| Compound | Space group | Case | Method | Remark | Result |
|---|---|---|---|---|---|
| Rh(001) on a berlinite-structured GaPO4(01−12) substrate | - | - | ML-r²SCAN+rVV10 with HSE06 band edges | - | electron barrier 2.7 eV |
| Gd5Ni2Bi (101) | I4/mcm, No. 140 | - | ML-DFT-r2SCAN | - | adsorption energy of H by r2SCAN -1.0 eV |
| amorphous 84GeO2-16MgO (mol%) | - | - | ML-r²SCAN+rVV10 | a learned potential made the glass | density 3.9 g/cm³ |
| V4Zr3Mn | P4/mmm | - | ML-DFT-r2SCAN | - | predicted band gap 0.0 eV |
| a-Ge17Ag15Te26S42 | - | - | ML-r²SCAN+rVV10 | a learned potential made the glass | formation energy -0.1 eV/atom |
| cubic Si(110) with a monoclinic HfZrO4(001) [ferroelectric hafnia (100)] overlayer, fit 4 | - | - | ML-r²SCAN+rVV10 with HSE06 band edges | - | valence offset (film less substrate) -4.0 eV |
| Y4Ta2Si3C3 (10-1) | C2/c, No. 15 | - | ML-DFT-r2SCAN | - | surface energy 1.5 J/m2 |
| amorphous 52SnO2-48SiO2 (mol%) | - | - | ML-r²SCAN+rVV10 | a learned potential made the glass | Young's modulus 81 GPa |
| amorphous La54Si46 oxide | - | - | ML-DFT-r2SCAN | a learned potential made the glass | formation energy -3.4 eV/atom |
| Ni5Al6 | Immm | (001) surface | ML-DFT-r2SCAN | - | surface energy 1.8 J/m2 |
| cubic MgAg(110)/tetragonal TeO2(101) | - | - | ML-r²SCAN+rVV10 with HSE06 band edges | this method failed a lab check | electron barrier 1.1 eV |
| interface of BaZr0.25Ge0.75O3 with AgTa0.5Nb0.5O3 on a (001) SrZr0.5Hf0.5O3 substrate | - | - | an ML model of a dielectric-dependent hybrid + spin-orbit coupling | this method failed a lab check | electron barrier from the first layer into the second -0.2 eV |
| CeThNi4GeN2 (100) | Fmm2, No. 42 | - | an ML model of the study of adsorption in HSE06 (starting from r²SCAN's structures) | - | adsorption energy of H by HSE06 -0.8 eV |
| interface of InP with GaP on a (001) Al0.125Ga0.875P substrate | - | - | ML-HSE06 + spin-orbit coupling | this method failed a lab check | electron barrier from the first layer into the second 0.5 eV |
| amorphous Cr67H33 at 2.550 g/cm³ | - | - | ML-r²SCAN+rVV10 | a learned potential made the glass | Young's modulus 207 GPa |
| Ga(010) on a B-terminated aluminium diboride-structured NbB2(0001) substrate | - | - | ML-r²SCAN+rVV10 | this method failed a lab check | work of separation 2.4 J/m² |
| MgAs2O6 | Pbcn, No. 60 | - | ML-DFT-HSE06 | - | static dielectric constant 10 |
| amorphous 57.8GeO2-35.3ZnO-7Ga2O3 (mol%) | - | - | ML-DFT-r2SCAN | a learned potential made the glass | static dielectric constant 10 |
| ML antimonene in contact with Ag(111) | - | - | ML-r²SCAN+rVV10 | - | unrelaxed work of separation 0.9 J/m² |
| cementite-type Cr3C(011) on top of orthorhombic GeF2(100) | - | - | ML-r²SCAN+rVV10 | this method failed a lab check | work of separation 2.2 J/m² |
| Sr3In2P4 (13-3) | C2/c, No. 15 | - | an ML model of the study of adsorption in HSE06+D4 (starting from r²SCAN's structures) | - | adsorption energy of H by HSE06+D4 0.2 eV |
| La3Mg3Ni3Pd8 | Pnma, No. 62 | - | ML-DFT-r2SCAN | - | bulk modulus 104 GPa |
| Sr2LaPaO6 | P21/c, No. 14 | F at the O position, in the growth regime where the defect forms most readily | ML-r²SCAN with HSE06 band edges | further charges may be stable | formation energy with Fermi level in mid gap -0.5 eV |
| Rb2Hg3Zn | Pmma | - | ML-r²SCAN, from the Fermi surface | - | mean plasma frequency 2.8 eV |
| Cs2Hg2S3 | C2/c, No. 15 | - | ML-DFT-HSE06 | - | predicted band gap 2.9 eV |
| a-Sb9Ni5Se86 | - | - | ML-r²SCAN+rVV10 | a learned potential made the glass | density 4.5 g/cm³ |
| BaIr2Ru2 | P63/mmc | - | ML-DFT-r2SCAN | - | shear modulus 55 GPa |
| ZnI2 (zinc diiodide) | P21/m, No. 11 | - | ML-r²SCAN, quasi-harmonic to first order | - | mean linear thermal expansion at 300 K by r2SCAN 24 10⁻⁶/K |
| TiV2Se4 | Fdd2 | Ti migration by the interstitial mechanism, charge: 3, path: the easiest | ML-r²SCAN on a learned potential's paths | - | migration barrier 1.2 eV |
| Re3Lu gate on amorphous HfO2 | - | - | ML-DFT-r2SCAN | a learned potential made the glass | unrelaxed work of separation 3.5 J/m² |
| HfCo2Ga5 | I4/mmm, No. 139 | V(Co) migration, path: the easiest | ML-r²SCAN on a learned potential's paths | - | migration barrier 2.0 eV |
| Sr3Mn2O8 (0001) | R-3m, No. 166 | - | ML-DFT-r2SCAN | - | adsorption energy of F by r2SCAN 0.2 eV |